1. Sr3Gd2Lu4O12 (Pnma, #62), (110) facet: an ML model of the study of adsorption in HSE06+D4 (starting from r2SCAN's structures) F* adsorption energy ΔE_ads (hybrid DFT, HSE06+D4) -1.33 eV
2. LiIrZn2 (Fm-3m, #225), (110) facet: an ML model of the study of adsorption in HSE06+D4 (starting from r2SCAN+rVV10's structures) CO adsorption energy (HSE06+D4) -2.23 eV
3. Sc8PTe3S3 (R-3m), (11-26) surface: ML-r²SCAN hydrogen adsorption energy calculated with the r²SCAN functional -1.00 eV
4. DyMg7 (I4/mmm, #139), (001) facet: an ML model of the study of adsorption in HSE06+D4 (starting from r2SCAN's structures) S* adsorption energy ΔE_ads (hybrid DFT, HSE06+D4) -2.80 eV
5. Np2Pd2In (P4/mbm, #127), (310) facet: ML-RPBE DFT-RPBE CO adsorption energy -1.16 eV
6. MoNSeO7 (P21), (100) surface: ML-r²SCAN oxygen adsorption energy calculated with the r²SCAN functional 3.27 eV
7. CaNiPdP2 (I-4m2, #119), (100) facet: ML-RPBE energy of nitrogen adsorption with the revised Perdew–Burke–Ernzerhof (RPBE) functional -0.10 eV
8. TmMnGe (R-3m), (10-14) surface: an ML model of the study of adsorption in HSE06 (starting from r2SCAN's structures) E_ads of OH (HSE06) -2.05 eV